Output of a DFT surrogate for known or invented materials.

When the a-SrO/Ge insulator-semiconductor interface is calculated with ML-r²SCAN with hybrid band edges (remark: a learned potential made the glass; this method failed a lab check), the CBO (SrO relative to Ge) is 1.66 eV.
We ran ML-r²SCAN+rVV10 on amorphous Ge<sub>30</sub>Si<sub>36</sub>Se<sub>34</sub> (at.%) (remark: a learned potential made the glass) and found that its mass density (ρ) is 3.97 g/cm3.
When the (11-23) facet of Y<sub>2</sub>Pd<sub>3</sub>Al (R-3m) is calculated with ML-r²SCAN, the work function Φ is 3.56 eV.
We ran ML-r²SCAN on the (320) facet of Mg<sub>3</sub>TiSn<sub>2</sub>N<sub>6</sub> (Pna2<sub>1</sub>) and found that its E<sub>surf</sub> is 1.73 J/m2.
We ran ML-r²SCAN on a-SiO<sub>2</sub>/a-HfO<sub>2</sub> (oxide layer: 50% B + 50% Mg, 10.9×10¹⁴ cations/cm²) (remark: a learned potential made the glass; this method failed a lab check; the HfO2 is largely crystalline) and found that its ΔVt is -0.281 V.
When RhMo on an a-HfO<sub>2</sub> substrate is calculated with ML-r²SCAN (remark: a learned potential made the glass), the ideal work of separation with unrelaxed surfaces is 2.41 J/m2.
When Mg<sub>3</sub>Zn (Fm-3m) is calculated with ML-r²SCAN, the incompressibility is 45.7 GPa.
When the (001) facet of RbTiAs (P4/nmm) is calculated with ML-r²SCAN, the work function Φ is 2.23 eV.
When N replacing O in Ca<sub>4</sub>Sb<sub>2</sub>O (I4/mmm) is calculated with ML-HSE06 (remark: further charges may be stable), the charge-state transition level (-1/0) referenced to the VBM is 0.00 eV.
We ran ML-HSE06 on K on Ba's site in BaYLiTe3 (Cmcm) (remark: further charges may be stable) and found that its charge-state transition level (-1/0) referenced to the VBM is 0.00 eV.
We ran ML-r²SCAN with HSE06 band edges on Cr replacing Zn in ZnCN<sub>2</sub> (I-42d) (remark: further charges may be stable) and found that its charge-state transition level (-1/0) referenced to the VBM is 3.91 eV.
We ran ML-HSE06 on F on O's site in SrY2O4 (Cmcm) (remark: further charges may be stable) and found that its charge-state transition level (0/+1) referenced to the VBM is 4.72 eV.
We ran ML-r²SCAN+rVV10 on K<sub>4</sub>Na<sub>4</sub>Te<sub>3</sub>S<sub>8</sub>O<sub>3</sub> (Ima2) (remark: without LO-TO splitting) and found that its ω<sub>max</sub>(Γ) is 946 cm⁻¹.
When Tb<sub>2</sub>In<sub>6</sub>Fe<sub>8</sub>Pd<sub>5</sub>Au<sub>16</sub> (R-3m) is calculated with ML-PBEsol, the resistivity ρ at 300 K is 42.1 μΩ-cm.
We ran ML-r²SCAN+rVV10 with HSE06 band edges on PtO<sub>2</sub>(110) contacted by TbHg(110) (remark: this method failed a lab check; 4f levels left out) and found that its electron injection barrier is 0.86 eV.
When a LiF(100)/NbFeSb(110) junction is calculated with ML-r²SCAN+rVV10 (remark: this method failed a lab check), the ideal work of separation is 0.48 J/m2.